{"compound": "ScPd3 on InP(001)", "method": "ML-r2SCAN meta-GGA", "specific interfacial energy [J m⁻²]": 0.2}
{"compound": "amorphous Hf63Y30Al7 oxynitride with 50% N", "method": "ML-r2SCAN meta-GGA", "remark": "a learned potential made the glass", "static k value": 22}